## Mn4Ge3Te5 (R3)
ML-r2SCAN results
estimated band gap E_g: 0.40 eV

## Ta2V4GaC4 (P3m1), (10-16) slab
ML-r2SCAN results
E_vac − E_F: 4.04 eV

## Ge–In0.75Al0.125Ga0.125As heterointerface, pseudomorphic on In0.875Al0.125P(001)
ML-HSE06 with spin–orbit coupling results
remark: this method failed a lab check
E_c(In0.75Al0.125Ga0.125As) - E_c(Ge): -0.15 eV

## C2H3OI5 (P-1)
ML-HSE06 results
estimated band gap E_g: 1.85 eV

## a-Si24Te31Se45
an ML model of a learned potential results
density: 3.87 g cm⁻³

## VIr3–CdTe(001) interface
ML-r2SCAN with HSE06 band edges results
remark: this method failed a lab check
barrier height Φ_Bn: 0.63 eV

## Co2Ga2Ni (P-3m1), (10-10) slab
ML-r2SCAN results
E_vac − E_F: 4.62 eV

## Na6MoAu2Se13 (Pbam), at 300 K
ML-r2SCAN results
lattice thermal conductivity κ_pure of isotopically pure material: 0.56 W/(m K)

## ordered Mg0.2Hg0.8Se (I-4), (210) slab
ML-r2SCAN+rVV10 results
VBM depth below vacuum: 5.69 eV

## Cs3Al2Bi3 (P21/m)
ML-HSE06 results
high-frequency relative permittivity: 7.95

## Ba3AgBiO6 (R-3c)
ML-r2SCANh results
high-frequency relative permittivity: 4.10

## CoInO3 (R3c)
ML-r2SCAN results
high-frequency relative permittivity: 7.13